According to ML-r²SCAN, Sc3PdZn (P21/m) has a formation enthalpy of -0.48 eV atom⁻¹.
According to ML-r2SCAN+rVV10, bilayer LaSe3 (remark: this method failed a lab check) has an ideal work of separation of 0.343 J/m2.
At the ML-r²SCAN level, Fe2Rh4ZnBa (P4/mmm) shows a shear modulus of 47.5 GPa.
According to ML-r2SCAN with HSE06 band edges, ScPd in contact with AlGaAs2(001) (remark: this method failed a lab check) has an n-type barrier height of 0.65 eV.
According to ML-r2SCAN with HSE06 band edges, Ta5Si3 in contact with InAlP2(110) (remark: this method failed a lab check) has an n-type barrier height of 0.97 eV.
According to ML-r²SCAN, a-HfO2 with a crystalline Hf3TiN4 metal gate (remark: a learned potential made the glass; this method failed a lab check) has an effective work function (EWF) of 3.51 eV.
At the ML-r2SCAN+rVV10 with HSE06 band edges level, a hexagonal Ta2AlC(0001) contact to rhombohedral AlF3(11-20), fit 3 (remark: this method failed a lab check) shows an n-type barrier height of 2.90 eV.
At the ML-r2SCAN+rVV10 level, W2Mn3Ge (P63/mmc) shows a shear modulus of 126 GPa.
According to ML-HSE, C12H8Cl2N2O4S (P-1) has an estimated bandgap energy of 3.19 eV.
According to ML-HSE, a vacancy on the oxygen sublattice (VO) in Cs2MoWI2O12 (Pna21) (remark: further charges may be stable) has an ε(+/0) − Ev of 2.41 eV.
At the ML-RPBE level, a Hf3V2Ga3(0001) slab (P63/mcm) shows an OH adsorption energy (RPBE) of -2.21 eV.
According to ML-r2SCAN with HSE06 band edges, N on O's site in Sc2Ti3S2O15 (Cm) (remark: further charges may be stable) has an ε(0/−) − Ev of 1.92 eV.
According to ML-r2SCAN with HSE06 band edges, VSn2 in contact with O-terminated diamond(001) (remark: this method failed a lab check) has an n-type barrier height of 3.29 eV.
At the ML-r²SCAN level, Sc2GaN (P63/mmc) shows a ρ(300 K) of 33.1 μΩ cm.
At the ML-r2SCAN+rVV10 level, ML ZrS3 contacted by Pd(110) shows an unrelaxed work of separation W_sep of 2.25 J/m2.
At the ML-HSE level, InSiTe3 (C2/m) shows a high-frequency dielectric constant of 9.9.
According to ML-r2SCAN+rVV10, amorphous Fe46Ti31Na23 oxide (remark: a learned potential made the glass) has an E of 83 GPa.
According to ML-r2SCAN+rVV10, W0.76Si0.15Ge0.09O2.76 glass (remark: a learned potential made the glass) has a formation energy per atom of -2.26 eV atom⁻¹.
At the ML-r²SCAN level, Cu and Hg on each other's sites in Hg2CuC (P63/mmc) (charge: 0) shows a swap energy ΔE_swap for two nearby atoms of 1.02 eV.
At the ML-r2SCAN+rVV10 level, P6/mmm CoSn(0001) on F-43m NiMnSb(111) (remark: this method failed a lab check) shows a work of separation W_sep of 3.18 J/m2.
According to ML-r²SCAN, amorphous Hf50Si26Al24 oxynitride with 12% N (remark: a learned potential made the glass) has a static relative permittivity of 12.7.
At the ML-r2SCAN+rVV10 with HSE06 band edges level, a Cu3Au(111)/CaWO4(112) (scheelite type) stack shows an n-type barrier height of 1.51 eV.
According to ML-r²SCAN, NaMg6InO8 (Fm-3m) has an incompressibility of 150 GPa.
At the ML-r²SCAN level, a-ZrO2 with a largely disordered Ir3Co metal gate (remark: a learned potential made the glass) shows an unrelaxed work of separation of 1.82 J/m2.
According to ML-HSE, SiLaOxNy glass (Si:La = 97:3, O:N = 85:15) (remark: a learned potential made the glass) has an estimated gap with tail states of 4.86 eV.
According to ML-r²SCAN, amorphous Hf48Nb25Ge22Si5 oxide (remark: a learned potential made the glass) has a static relative permittivity of 15.0.
At the ML-r²SCAN level, Mg3Sc3CoSn3 (P4/mmm) shows a shear modulus of 42.5 GPa.
According to ML-r2SCAN+rVV10, CrN2H2 (P63/mmc) has a me* of 1.22 m_0.
According to ML-r²SCAN, a-Al2O3 with a LaPt metal gate, interfacial oxygen 4.5 nm⁻² (remark: a learned potential made the glass) has an unrelaxed work of separation of 2.79 J/m2.
According to ML-r²SCAN, CaYScS4 (Pnma) has a r2SCAN electronic dielectric constant of 6.02.
According to ML-r2SCAN+rVV10 with HSE06 band edges, hexagonal MoS2(0001) deposited on tetragonal CuAlS2(101), fit 2 has a ΔEv (film relative to the substrate) of 0.19 eV.
At the ML-r²SCAN level, a neutral vacancy on the magnesium sublattice (VMg) in Mg5Ir7 (Cmmm) (Mg-rich growth conditions) shows an energy of formation of 2.32 eV.